Estimated by a model fitted to DFT

beta-SiC, beryllium-chromium pair (Be_Si–Cr_i) by estimated HSE06 hybrid DFT => binding energy (positive means attraction) for neutral pair from neutral constituents 4.85 eV
Mg1 O1, gallium-hafnium pair (Ga_Mg–Hf_Mg) by ML-predicted HSE06 hybrid DFT => binding energy (positive means attraction) for Ga_Mg^- + Hf_Mg^0 → (Ga_Mg-Hf_Mg)^- 0.65 eV